Rough figures, taken from calculations and perturbed at random

{"formula": "4H-SiC", "case": "vacancy–H defect pair (v_C–H_i)", "xc": "approximate HSE06", "trap level Et − Ev (0/−) [eV]": 2.53}
{"formula": "wurtzite GaN", "sg": "P63mc", "case": "Zn on Ga's site next to a vacancy of Ga", "xc": "approximate HSE06", "remark": "Zn_Ga–v_Ga can rearrange into a lower defect", "trap level Et − Ev (2−/3−) [eV]": 2.42}
{"formula": "monoclinic ZrO2", "case": "La–La defect pair (La_Zr–La_Zr)", "xc": "approximate HSE06", "remark": "the host may rearrange around La_Zr–La_Zr(+2); the host may rearrange around La_Zr–La_Zr(0)", "trap level Et − Ev (2+/0) [eV]": 0.28}
{"formula": "h-BN", "case": "B–N defect pair (B_N–N_B)", "xc": "approximate HSE06", "trap level Et − Ev (0/2−) [eV]": 3.14}
{"formula": "InGaZnO4", "sg": "#10", "case": "N–vacancy defect pair (N_O–v_Ga), long-range-ordered alloy", "xc": "approximate HSE06", "remark": "the host may rearrange around N_O–v_Ga(+4); N_O–v_Ga(+4) may not be converged; the host may rearrange around N_O–v_Ga(+2)", "trap level Et − Ev (4+/2+) [eV]": 1.34}
{"formula": "HfZrO4", "sg": "#7", "case": "La–Ti defect pair (La_Hf–Ti_Hf), long-range-ordered alloy", "xc": "approximate HSE06", "trap level Et − Ev (2−/3−) [eV]": 5.52}
{"formula": "beta-Ga2O3", "sg": "#12", "case": "C–Mg defect pair (C_O–Mg_Ga)", "xc": "approximate HSE06", "trap level Et − Ev (−/2−) [eV]": 3.6}
{"formula": "c-BAs", "case": "Be–vacancy defect pair (Be_B–v_B)", "xc": "approximate HSE06", "trap level Et − Ev (0/−) [eV]": 0.13}
{"formula": "zincblende GaSb", "case": "Ga–Ga defect pair (Ga_Sb–Ga_Sb)", "xc": "approximate HSE06", "trap level Et − Ev (2−/3−) [eV]": 0.32}
{"formula": "α-quartz SiO2", "case": "Ga–S defect pair (Ga_Si–S_O)", "xc": "approximate HSE06", "trap level Et − Ev (2+/+) [eV]": 1.07}
{"formula": "monoclinic HfO2", "sg": "P21/c", "case": "C on O's site", "xc": "approximate HSE06", "trap level Et − Ev (3+/+) [eV]": 2.74}
{"formula": "diamond cubic Si", "sg": "Fd-3m", "case": "Ga on Si's site next to interstitial Ni", "xc": "approximate HSE06", "trap level Et − Ev (0/−) [eV]": 0.51}
{"formula": "theta-Al2O3", "case": "N dopant on an O site (N_O)", "xc": "approximate HSE06", "trap level Et − Ev (2+/+) [eV]": 0.46}